Machine-learning estimates, not calculations

{"formula": "TiO2 (101) (I4_1/amd) with a ZrB12 (110) overlayer", "xc": "ML-predicted r2SCAN+rVV10", "remark": "this method failed a lab check: work of separation", "interface separation energy [J/m²]": 2}
{"formula": "Co2Si (001) with a TbZn (100) overlayer", "xc": "ML-predicted r2SCAN+rVV10", "interface separation energy [J/m²]": 3.7}
{"formula": "Cu (110) with a PtAl (110) overlayer", "xc": "ML-predicted r2SCAN+rVV10", "interface separation energy [J/m²]": 3.4}
{"formula": "RbCl (100) with a Sn (110) overlayer", "xc": "ML-predicted r2SCAN+rVV10", "remark": "this method failed a lab check: work of separation", "interface separation energy [J/m²]": 0.2}
{"formula": "CrN (100) with an YB6 (110) overlayer", "xc": "ML-predicted r2SCAN+rVV10", "remark": "this method failed a lab check: work of separation", "interface separation energy [J/m²]": 2.9}
{"formula": "Bi2O2Se (101) with a ZnCl2 (010) overlayer", "xc": "ML-predicted r2SCAN+rVV10", "interface separation energy [J/m²]": 0.6}
{"formula": "Sb2S3 (101) with an Ir (110) overlayer", "xc": "ML-predicted r2SCAN+rVV10", "remark": "this method failed a lab check: work of separation", "interface separation energy [J/m²]": 2.8}
{"formula": "NbAs (101) with a HfRu (111) overlayer", "xc": "ML-predicted r2SCAN+rVV10", "interface separation energy [J/m²]": 3.6}
{"formula": "Ni (110) with a Cr5B3 (101) overlayer", "xc": "ML-predicted r2SCAN+rVV10", "interface separation energy [J/m²]": 5}
{"formula": "monoclinic HfO2 (10-1) with a Mo2N (100) overlayer", "xc": "ML-predicted r2SCAN+rVV10", "remark": "this method failed a lab check: work of separation", "interface separation energy [J/m²]": 1.5}
{"formula": "CuZn (110) on top of Ti-terminated Ti5Si3 (10−11) (Mn5Si3 type)", "xc": "ML-predicted r2SCAN+rVV10", "remark": "this method has passed no lab check, and failed one on pairs that react", "work of interfacial separation per unit area [J/m²]": 3.1}
{"formula": "Fd-3m LaRu2(100) on P-3m1 ZrSe2(0001)", "xc": "ML-predicted r2SCAN+rVV10", "remark": "this method failed a lab check: work of separation", "interface separation energy [J/m²]": 1.6}
{"formula": "I4/mmm MoSi2(001) on Fm-3m LiBr(100)", "xc": "ML-predicted r2SCAN+rVV10", "remark": "this method failed a lab check: work of separation", "interface separation energy [J/m²]": 0.3}
{"formula": "HfGeO4 (001) with a CoPt (001) overlayer", "xc": "ML-predicted r2SCAN+rVV10", "remark": "this method failed a lab check: work of separation", "interface separation energy [J/m²]": 1.8}
{"formula": "Pd2B (010) with an YGe (010) overlayer", "xc": "ML-predicted r2SCAN+rVV10", "interface separation energy [J/m²]": 2.6}
{"formula": "CaMg2Sb2 (0001) with a Ba2ZnN2 (101) overlayer", "xc": "ML-predicted r2SCAN+rVV10", "interface separation energy [J/m²]": 1}
{"formula": "Cr5B3 (001) with a Pt2Si (100) overlayer", "xc": "ML-predicted r2SCAN+rVV10", "interface separation energy [J/m²]": 4.6}
{"formula": "P63/mcm Ti5Si3(0001) on P-3m1 CaZn2As2(0001)", "xc": "ML-predicted r2SCAN+rVV10", "remark": "this method failed a lab check: work of separation", "interface separation energy [J/m²]": 2.9}
{"formula": "Ti4O5 (001) with a TmIn3 (100) overlayer", "xc": "ML-predicted r2SCAN+rVV10", "interface separation energy [J/m²]": 2.1}
{"formula": "TaIr3 (111) with a W5Si3 (101) overlayer", "xc": "ML-predicted r2SCAN+rVV10", "interface separation energy [J/m²]": 5.2}
{"formula": "AlGaN2 (100) [wurtzite (11-20)] with a GdScO3 (110) overlayer", "xc": "ML-predicted r2SCAN+rVV10", "interface separation energy [J/m²]": 2.6}
{"formula": "P63/mmc Co(0001) on F-43m TbNiSb(110)", "xc": "ML-predicted r2SCAN+rVV10", "remark": "this method failed a lab check: work of separation", "interface separation energy [J/m²]": 2.8}
{"formula": "cubic TaN (100) with a TmMg (110) overlayer", "xc": "ML-predicted r2SCAN+rVV10", "interface separation energy [J/m²]": 2.7}
{"formula": "LaOF (101) with a Pt6Si5 (001) overlayer", "xc": "ML-predicted r2SCAN+rVV10", "remark": "this method failed a lab check: work of separation", "interface separation energy [J/m²]": 1.3}